{"compound": "FeGa2F9", "space_group": "No. 165", "method": "ML-r2SCAN+rVV10 shifted to the HSE06 gap", "birefringence (λ = 589 nm)": 0.007}
{"compound": "YP5SO15", "space_group": "No. 14", "method": "ML-r2SCAN+rVV10 shifted to the HSE06 gap", "birefringence (λ = 589 nm)": 0.04}
{"compound": "Sr2Bi2O2Te3", "space_group": "No. 12", "method": "ML-r2SCAN shifted to the HSE06 gap", "birefringence (λ = 589 nm)": 3}
{"compound": "Ba2Al2Bi2N2O15", "space_group": "No. 163", "method": "ML-r2SCAN shifted to the HSE06 gap", "birefringence (λ = 589 nm)": 0.09}
{"compound": "K5V2O6(O2)3", "space_group": "No. 1", "method": "ML-r2SCAN shifted to the HSE06 gap", "birefringence (λ = 589 nm)": 0.10}
{"compound": "Na4PtHfO6", "space_group": "No. 5", "method": "ML-r2SCAN shifted to the HSE06 gap", "birefringence (λ = 589 nm)": 0.15}
{"compound": "C22H26As4O4", "space_group": "No. 4", "method": "ML-r2SCAN+rVV10 shifted to the HSE06 gap", "birefringence (λ = 589 nm)": 0.16}
{"compound": "KTePuS3", "space_group": "Cmcm", "method": "ML-r2SCAN+rVV10 shifted to the HSE06 gap", "birefringence (λ = 589 nm)": 0.9}
{"compound": "Rb2TiSi3O9", "space_group": "No. 122", "method": "ML-r2SCAN shifted to the HSE06 gap", "birefringence (λ = 589 nm)": 0.021}
{"compound": "Rb2Ba3HgH18F32", "space_group": "No. 19", "method": "ML-r2SCAN shifted to the HSE06 gap", "birefringence (λ = 589 nm)": 0.013}
{"compound": "Ba4N2BrI", "space_group": "No. 166", "method": "ML-r2SCAN+rVV10 shifted to the HSE06 gap", "birefringence (λ = 589 nm)": 0.021}
{"compound": "V2H10K4N2OPbSe4", "space_group": "P-1", "method": "ML-r2SCAN+rVV10 shifted to the HSE06 gap", "birefringence (λ = 589 nm)": 0.3}
{"compound": "Co2MnTi3(PO4)6", "space_group": "No. 1", "method": "ML-r2SCAN+U shifted to the HSE06 gap", "birefringence (λ = 589 nm)": 0.11}
{"compound": "Si10H4Fe2O7S", "space_group": "No. 2", "method": "ML-r2SCAN+rVV10 shifted to the HSE06 gap", "birefringence (λ = 589 nm)": 0.12}
{"compound": "Mg5ZnO6", "space_group": "C2/m", "method": "ML-r2SCAN shifted to the HSE06 gap", "birefringence (λ = 589 nm)": 0.0024}
{"compound": "TlInCaBr6", "space_group": "No. 149", "method": "ML-r2SCAN+rVV10 shifted to the HSE06 gap", "birefringence (λ = 589 nm)": 0.015}
{"compound": "Ca3Al2Sn2SiO12", "space_group": "No. 142", "method": "ML-r2SCAN shifted to the HSE06 gap", "birefringence (λ = 589 nm)": 0.006}
{"compound": "SrCa7Se7SO24", "space_group": "No. 14", "method": "ML-r2SCAN+U shifted to the HSE06 gap", "birefringence (λ = 589 nm)": 0.06}
{"compound": "Na4CeY3Se4S4", "space_group": "No. 166", "method": "ML-r2SCAN shifted to the HSE06 gap", "birefringence (λ = 589 nm)": 0.12}
{"compound": "TiAg7As7PbO24", "space_group": "No. 162", "method": "ML-r2SCAN shifted to the HSE06 gap", "birefringence (λ = 589 nm)": 0.03}
{"compound": "Ti2Pd2InBi", "space_group": "No. 122", "method": "ML-r2SCAN shifted to the HSE06 gap", "birefringence (λ = 589 nm)": 0.21}
{"compound": "Cs2CaPbSb2", "space_group": "Pmc21", "method": "ML-r2SCAN+rVV10 shifted to the HSE06 gap", "birefringence (λ = 589 nm)": 0.7}
{"compound": "PbBi2O5", "space_group": "No. 62", "method": "ML-r2SCAN+rVV10 shifted to the HSE06 gap", "birefringence (λ = 589 nm)": 0.20}
{"compound": "Br2HgTe3", "space_group": "No. 71", "method": "ML-r2SCAN shifted to the HSE06 gap + spin-orbit coupling", "birefringence (λ = 589 nm)": 1.4}
{"compound": "Na4TiPtO6", "space_group": "No. 70", "method": "ML-r2SCAN shifted to the HSE06 gap", "birefringence (λ = 589 nm)": 0.17}
{"compound": "Cs3CaH5", "space_group": "No. 71", "method": "ML-r2SCAN shifted to the HSE06 gap", "birefringence (λ = 589 nm)": 0.013}
{"compound": "Mg3N6Te2", "space_group": "C2/m", "method": "ML-r2SCAN+rVV10 shifted to the HSE06 gap", "birefringence (λ = 589 nm)": 0.7}
{"compound": "C5H4NO3BiTi", "space_group": "No. 14", "method": "ML-r2SCAN+rVV10 shifted to the HSE06 gap", "birefringence (λ = 589 nm)": 0.21}
{"compound": "PtCr3(PO4)4", "space_group": "No. 6", "method": "ML-r2SCAN+U shifted to the HSE06 gap", "birefringence (λ = 589 nm)": 0.16}
{"compound": "Na3HSe4F20", "space_group": "No. 15", "method": "ML-r2SCAN shifted to the HSE06 gap", "birefringence (λ = 589 nm)": 0.05}
{"compound": "ScHICl", "space_group": "P63mc", "method": "ML-r2SCAN+rVV10 shifted to the HSE06 gap", "birefringence (λ = 589 nm)": 0.20}
{"compound": "KPt(SO4)2", "space_group": "No. 2", "method": "ML-r2SCAN shifted to the HSE06 gap", "birefringence (λ = 589 nm)": 1.0}